Approximate values from a learned model (not simulated directly).

| compound | space group | system | theory | remark | result |
|---|---|---|---|---|---|
| face-centered cubic Rh | - | dilute limit of Co doping | ML-r2SCAN meta-GGA | - | enthalpy of solution from the pure element 0.16 eV |
| (001) Ba<sub>2</sub>PdIrO<sub>6</sub> surface | C2/m, no. 12 | from the bulk band edges | ML-HSE06 hybrid DFT | - | IP 4.66 eV |
| C37H28O4 | I-4 | - | ML-HSE06 hybrid DFT | - | predicted VBM–CBM gap 4.11 eV |
| a-BiSe<sub>9</sub> | - | - | ML-r2SCAN+rVV10 | a learned potential made the glass | density 4.61 g/cm³ |